Calculated results with some random noise added

crystal  symmetry  system  method  remark  result
alpha-Al2O3  R-3c  C on O's site next to interstitial H  approximate HSE  C_O–H_i(+7) may not be converged; C_O–H_i(+5) may not be converged; the host may rearrange around C_O–H_i(+5)  transition level above valence band (+7/+5) 0.48 eV
monoclinic hafnia  #14  W_Hf–Ca_Hf  approximate HSE  the host may rearrange around Ca_Hf–W_Hf(+3); the host may rearrange around Ca_Hf–W_Hf(+2)  transition level above valence band (+3/+2) 0.49 eV